Machine-learning estimates for known or invented materials (not calculations):

Within ML-r2SCAN meta-GGA, tetragonal SnGe2Si [I-42d] is found to have an isotropic average of the lattice thermal conductivity tensor at room temperature without isotopic disorder (phonon Boltzmann equation, r2SCAN meta-GGA) of 34 W/m·K.
Within ML-r2SCAN meta-GGA, monoclinic CoAg4Ge2S7 [C2] (temp. 300 K) is found to have an isotopically pure lattice thermal conductivity of 0.51 W/m·K.